Q: What does ML-r2SCAN+rVV10 give for a-TeO2-Ta2O5-TiO2 (molar ratio 67.1:24.2:8.7) (remark: a learned potential made the glass)?
A: The Young's modulus is 64 GPa.

Q: What does ML-r2SCAN+rVV10 give for a-O47Ga42N11 (2.353 g/cm3) (remark: a learned potential made the glass)?
A: The Young's modulus is 141 GPa.

Task: estimate the ML-r2SCAN+rVV10 result for a-Ge53S47 (remark: a learned potential made the glass).
Answer: Young's modulus 38.7 GPa

Task: estimate the ML-r2SCAN+rVV10 result for a-SnO2-Ta2O5-In2O3 (molar ratio 77.3:11.7:11) (remark: a learned potential made the glass).
Answer: Young's modulus 119 GPa

Q: What does ML-r2SCAN+rVV10 give for amorphous As60Ge40 oxide (remark: a learned potential made the glass)?
A: The Young's modulus is 45.6 GPa.

Q: What does ML-r2SCAN give for amorphous Ni79Ta13P8 (remark: a learned potential made the glass; the modulus is about 15% above a fully relaxed glass's)?
A: The Young's modulus is 133 GPa.

Task: estimate the ML-r2SCAN+rVV10 result for amorphous In60Al20Sn10Zn10 oxide (remark: a learned potential made the glass).
Answer: Young's modulus 114 GPa

Q: What does ML-r2SCAN give for Fe52Y43B5 amorphous alloy (remark: a learned potential made the glass; the modulus is about 15% above a fully relaxed glass's)?
A: The Young's modulus is 56 GPa.